Estimates for ideal, clean interfaces

Calculations on P63/mmc Cr2AlC(0001) on Fm-3m Ac(100) with ML-r2SCAN+rVV10 yield a work of separation per unit area of 2.8 J m-2.

With ML-r2SCAN+rVV10, we obtain for I-42d AgGaSe2(103) on C2/m Ga2O3(100) a work of separation per unit area of 0.3 J m-2.

With ML-r2SCAN+rVV10, we obtain for PbCl2(001) [Pnma] grown on ZnTiO3(0001) [R-3] a work of separation per unit area of 0.5 J m-2.

With ML-r2SCAN+rVV10, we obtain for P6/mmm CoSn(20-21) on P63/mmc Ta3AlC2(0001) a work of separation per unit area of 4 J m-2.

Calculations on Pm-3m ZrIr3(100) on Pnma PdGe(101) with ML-r2SCAN+rVV10 yield a work of separation per unit area of 4 J m-2.

Calculations on WN(10-10) [P-6m2] grown on RbNdSe2(10-14) [R-3m] with ML-r2SCAN+rVV10 (remark: this method failed a lab check: work of separation) yield a work of separation per unit area of 0.6 J m-2.

Calculations on NiSb(10-11) [P63/mmc] grown on Nb(100) [Im-3m] with ML-r2SCAN+rVV10 yield a work of separation per unit area of 3.7 J m-2.

Calculations on Pa-3 PdAs2(100) on Fm-3m LiBr(100) with ML-r2SCAN+rVV10 (remark: this method failed a lab check: work of separation) yield a work of separation per unit area of 0.3 J m-2.

Calculations on SrTl(110) [Pm-3m] grown on AlB2(10-12) [P6/mmm] with ML-r2SCAN+rVV10 yield a work of separation per unit area of 1.7 J m-2.

With ML-r2SCAN+rVV10, we obtain for NbO(100) [Pm-3m] grown on TiCoSb(110) [F-43m] (remark: this method failed a lab check: work of separation) a work of separation per unit area of 3.1 J m-2.

Calculations on P4/mmm MnIr(110) on P4/mmm TaRu(101) with ML-r2SCAN+rVV10 yield a work of separation per unit area of 4.8 J m-2.

Calculations on CoPt(001) [P4/mmm] grown on Pt2Si3(10-10) [P63/mmc] with ML-r2SCAN+rVV10 yield a work of separation per unit area of 4 J m-2.